Estimated by a model fitted to DFT

ML-predicted HSE06 predicts that the Cd_Hf-Cr_i complex in Hf0.5Zr0.5O2 in hafnia's polar orthorhombic form, with Hf and Zr in alternate (001) planes has an energy released by the reaction Cd_Hf(0) + Cr_i(+4) → Cd_Hf–Cr_i(+4) of 2.14 eV.

surrogate HSE06 gives As replacing an In atom paired with an extra, interstitial Cu atom in zinc-blende InP a neutral-state association energy of 0.53 eV.

ML-estimated HSE06 predicts that the nearest-neighbour pair of an extra K atom between lattice sites and Zr on the Hf sublattice in monoclinic HfO2 has a binding energy with the Fermi level at the conduction band's bottom of 0.27 eV.

estimated HSE06 gives Zn on the C sublattice as a nearest neighbour of the Ge-on-C substitution in 3C-SiC a fixed-charge binding energy for Ge_C(0) + Zn_C(-2) → Ge_C–Zn_C(-2) of -0.21 eV.

ML-HSE06 gives a Cu interstitial beside an O vacancy in theta-Al2O3 a binding energy (positive if they attract) (v_O(0) + Cu_i(-1) → v_O–Cu_i(-1)) of 1.63 eV.

surrogate HSE06 predicts that interstitial Cu next to interstitial K in β-Ga2O3 has a charge-neutral pair binding energy of 0.84 eV.

ML-estimated HSE06 predicts that the 1NN complex of Si occupying one Al site with the As-on-N substitution in wurtzite AlN has a binding energy at E_F = mid-gap of 0.35 eV.

estimated HSE06 gives Li on Mo's site next to O on S's site in molybdenite (MoS2) (P63/mmc) a binding energy of the pair in charge state -2 of 0.67 eV.

estimated HSE06 predicts that a complex of Cu at an interstitial site and Sr at a site normally held by Ca at nearest-neighbour separation in α-CaF2 has a binding energy (positive if they attract) (Sr_Ca(0) + Cu_i(+3) → Sr_Ca–Cu_i(+3)) of 0.23 eV.

estimated HSE06 gives the Be_Ga-Sr_Ga complex in zinc-blende GaAs (F-43m) a binding energy for Be_Ga(-1) + Sr_Ga(0) → Be_Ga–Sr_Ga(-1) of 0.37 eV.

estimated HSE06 gives the As_Si-Fe_i complex in α-quartz SiO2 a defect-pair binding energy for As_Si(+1) + Fe_i(+1) → As_Si–Fe_i(+2) of -1.18 eV.

ML-predicted HSE06 predicts that Mg on the Zr sublattice and a vacancy left by a missing Zr atom side by side in monoclinic ZrO2 has a binding energy when E_F lies at the conduction band's bottom of -1.08 eV.